Approximate values: calculated results with some random noise added.

The value we adopt for the approximate r2SCAN interface segregation energy E_seg with respect to bulk Ge of interstitial chlorine at the interface of Si0.5Ge0.5 grown on (001)-oriented germanium (1.55 × 10¹⁴ atoms per square centimeter) (remark: the alloy is an ordered stand-in) is -0.1 eV.
Using approximate r2SCAN, we find that the segregation energy E_seg from the Si0.25Ge0.75 interior for substitutional As on Ge or Si sites at the Ge/Si0.25Ge0.75(001) interface (0.79 × 10¹⁴ atoms per square centimeter) (remark: the alloy is an ordered stand-in) is about 0.0 eV.
For the change in n-type Schottky barrier height for the boron impurity occupying silicon site 2 in plane 4, surrounded by 4 Si, at an amorphous Ti0.50Si0.50 contact on silicon (sample 5), the approximate HSE06 + spin-orbit coupling value is about 0.7 eV.
In the case of the interface of InxAl1−xAs (x = 0.5625) with InxAl1−xP (x = 0.875), coherently strained to (001)-oriented InP, the valence band lineup (In0.5625Al0.4375As measured from In0.875Al0.125P) from approximate HSE06 + spin-orbit coupling is 0.28 eV.
In this work, the valence band lineup (MoSTe measured from ZrSeS) for the 2D heterostructure ZrSeS/MoSTe (remark: unreliable, as it has next to no gap; this method failed a lab check: barrier for holes) at the approximate r²SCAN+rVV10 with HSE06 band edges level is 0.80 eV.
[approximate r²SCAN+rVV10 with HSE06 band edges] The conduction band lineup (MoTe2 measured from Sb2Te3) for the 2D heterostructure MoTe2/Sb2Te3 is about 0.5 eV.
For diffusion of Al-site Ga via Al vacancies in θ-Al2O3 (-3 charge state), we find the approximate r2SCAN upper limit of the migration energy within the (1 0 0) plane to be about 2.8 eV.
The Φ_Bp that approximate r²SCAN+rVV10 with HSE06 band edges assigns to a LaPd3(111) contact to InGaO3(0001) (remark: this method failed a lab check: a barrier's change between two metals on one substrate) is about 4.00 eV.
The conduction band lineup (AlP measured from Si3N4) that approximate r²SCAN+rVV10 with HSE06 band edges assigns to F-43m AlP(110) on P31c Si3N4(10-10) is -2.9 eV.
Checked the approximate r2SCAN 3D migration energy barrier E_m for In hopping between interstitial positions in bixbyite Y2O3 (+1 charge state) and got about 0.96 eV.
Within approximate r²SCAN+rVV10 with HSE06 band edges, the valence band lineup (MoSTe measured from LaOBr) for LaOBr on MoSTe (remark: this method failed a lab check: barrier for holes) comes to about 3.20 eV.
Next is B in place of Ge or Si at the interface of Si0.5Ge0.5 on Si(110) (1.19×10¹⁴ per cm²) (remark: the alloy is an ordered stand-in), where approximate HSE06 puts the E(Si site, 2nd Si0.5Ge0.5 atomic layer) − E(main interface site) at 0.00 eV.
According to approximate r²SCAN+rVV10 with HSE06 band edges, the Φ_Bp for P-3m1 ZrTe2(0001) on Fm-3m SnF3(111) (remark: this method failed a lab check: a barrier's change between two metals on one substrate) equals 2.28 eV.
As for a H(i)-Te(As) pair in CuAu-I ordered In0.5Ga0.5As (P-4m2, #115, ordered alloy phase) (remark: the host may rearrange around Te_As–H_i(0)), the trap level E_t − E_v (+2/0) with approximate r2SCAN comes out at about -0.08 eV.
Approximate HSE06 pairing energy (Fermi energy at mid-gap, positive means attraction) for a Mg(In)-Cd(In) pair in InP: about -0.1 eV.
